A fitted model's guesses for possibly hypothetical materials (not first-principles results).

tetragonal ZnCoSc4O8 [I-4], at 300 K
functional: ML-r2SCAN+U
phonon frequency below which 50% of the heat is carried: 68.8 cm^-1

tetragonal Sr2GeB2O7 [P-42_1m], at 300 K
functional: ML-r2SCAN meta-GGA
phonon frequency below which 50% of the heat is carried: 63.0 cm^-1

monoclinic Te4Pb3Se2S3 [Cm], at 300 K
functional: ML-r2SCAN+rVV10
phonon frequency below which 50% of the heat is carried: 24.9 cm^-1

tetragonal Ba2CoO2Br2 [I4/mmm], at 300 K
functional: ML-r2SCAN+U
phonon frequency below which 50% of the heat is carried: 52.5 cm^-1

CaLaAgTe3 [P21/m], at 300 K
functional: ML-r2SCAN+rVV10
phonon frequency below which 50% of the heat is carried: 28.4 cm^-1

CsK2Na2AlF8 [P1], at 300 K
functional: ML-r2SCAN meta-GGA
phonon frequency below which 50% of the heat is carried: 40.4 cm^-1

BaSn3S4 [Pm], at 300 K
functional: ML-r2SCAN meta-GGA
phonon frequency below which 50% of the heat is carried: 37.7 cm^-1

triclinic La2MgTa2MnAs4O12 [P1], at 300 K
functional: ML-r2SCAN meta-GGA
phonon frequency below which 50% of the heat is carried: 39.1 cm^-1

Ag2BeSiSe4 [I-4], at 300 K
functional: ML-r2SCAN+rVV10
phonon frequency below which 50% of the heat is carried: 36.3 cm^-1

tetragonal Li4NBr [P4/mmm], at 300 K
functional: ML-r2SCAN meta-GGA
phonon frequency below which 50% of the heat is carried: 81.0 cm^-1

CsTlGeO4 [Pnma], at 300 K
functional: ML-r2SCAN meta-GGA
phonon frequency below which 50% of the heat is carried: 34.4 cm^-1

orthorhombic YTi2F11 [Ibam], at 300 K
functional: ML-r2SCAN meta-GGA
phonon frequency below which 50% of the heat is carried: 87.3 cm^-1

monoclinic K2Hf2S5 [C2/m], at 300 K
functional: ML-r2SCAN meta-GGA
phonon frequency below which 50% of the heat is carried: 34.2 cm^-1

monoclinic V2NiAlO6 [P2_1], at 300 K
functional: ML-r2SCAN+U
phonon frequency below which 50% of the heat is carried: 88.6 cm^-1

tetragonal Sr2Ca2SbPO [I4mm], at 300 K
functional: ML-r2SCAN+rVV10
phonon frequency below which 50% of the heat is carried: 49.4 cm^-1

Sr3P4 [Fdd2], at 300 K
functional: ML-r2SCAN meta-GGA
phonon frequency below which 50% of the heat is carried: 41.7 cm^-1

trigonal HfSeS [P3m1], at 300 K
functional: ML-r2SCAN+rVV10
phonon frequency below which 50% of the heat is carried: 42.1 cm^-1

Cs2Rb3Dy5Cd5Te15 [R-3], at 300 K
functional: ML-r2SCAN+rVV10
phonon frequency below which 50% of the heat is carried: 21.3 cm^-1

orthorhombic strontium sulphate [Cmcm], at 300 K
functional: ML-r2SCAN+U
phonon frequency below which 50% of the heat is carried: 60.7 cm^-1

tetragonal Ag2MnGeS4 [I-4], at 300 K
functional: ML-r2SCAN meta-GGA
phonon frequency below which 50% of the heat is carried: 27.9 cm^-1

rhombohedral Si3RuSe11O3 [R-3], at 300 K
functional: ML-r2SCAN+rVV10
phonon frequency below which 50% of the heat is carried: 29.8 cm^-1

monoclinic OsPO [P2_1/c], at 300 K
functional: ML-r2SCAN meta-GGA
phonon frequency below which 50% of the heat is carried: 81.8 cm^-1

Na2CaSi2O5(CO3) [P6322], at 300 K
functional: ML-r2SCAN meta-GGA
phonon frequency below which 50% of the heat is carried: 83.7 cm^-1

Sr2NiSeO6 [P21/c], at 300 K
functional: ML-r2SCAN+U
phonon frequency below which 50% of the heat is carried: 77.9 cm^-1